These calculated values have been blurred a little, so none is exact

Crystal & Case & Method & Remark & Binding energy with the Fermi level at the host's own trapped hole's level [eV] \\
\hline
monoclinic ZrO2 & Hf_Zr-F_i complex & approximate HSE06 & Hf_Zr–F_i(+1) can rearrange into a lower defect; Hf_Zr–F_i can rearrange into a lower defect; F_i(+1) can rearrange into a lower defect; F_i can rearrange into a lower defect & -0.18 \\